# Estimates from a network trained on simulations for materials that may not exist (not calculations)

Crystal; Space group; Method; Drude plasma frequency [eV]
Ir3NiCo8La2Ca6; P4/mbm, no. 127; ML-DFT (r2SCAN); 1.88
Zr5In2N3; R-3m, no. 166; ML-DFT (r2SCAN); 2.95
ScOBi; F-43m, no. 216; ML-DFT (r2SCAN); 5.39
TaCu8Pd4Pt2Au3; F-43m; ML-DFT (r2SCAN); 3.85
FeAl9Mn6Sc6; P1, no. 1; ML-DFT (r2SCAN); 1.64
AuPt2Sr2; C2/c, no. 15; ML-DFT (r2SCAN); 3.06
Ni4FeBa; Pmma, no. 51; ML-DFT (r2SCAN); 2.88
MgRhIrGa; F-43m; ML-DFT (r2SCAN); 6.52
In3Ag4CoLa2; P-4m2, no. 115; ML-DFT (r2SCAN); 3.06
Y5Ge3C; P6_3/mcm, no. 193; ML-DFT (r2SCAN); 1.86
Pd3Ag15Zr; Im-3m, no. 229; ML-DFT (r2SCAN); 4.47
Ni18InAlSc4; P4/mmm, no. 123; ML-DFT (r2SCAN); 2.87
V5Cu5Ge4; P42/mmc; ML-r2SCAN+rVV10; 1.76
GaCrTaC; P6_3mc, no. 186; ML-DFT (r2SCAN); 2.63
Zn2AuMg8; C2/m, no. 12; ML-DFT (r2SCAN); 6.03
boron bismuthide (BBi); P-1, no. 2; ML-r2SCAN+rVV10; 5.26
AuIrSr6; C2/m, no. 12; ML-r2SCAN+rVV10; 2.40
Pt3Ca2As; R-3m, no. 166; ML-DFT (r2SCAN); 5.11
Na2Ca6Mg3Ge2Au8; C2/m, no. 12; ML-DFT (r2SCAN); 3.04
MgGa3Ru9Mn3; Pm-3m, no. 221; ML-DFT (r2SCAN); 3.75
SnAgMg6; P-6m2, no. 187; ML-DFT (r2SCAN); 5.24
Ag2Ac3Br3Cl3; P6_3/mmc, no. 194; ML-r2SCAN+rVV10; 1.82
Gd8AuAs3Rh4; R-3m, no. 166; ML-r2SCAN+rVV10; 2.82
Al2Ir3La; P6/mmm, no. 191; ML-DFT (r2SCAN); 5.37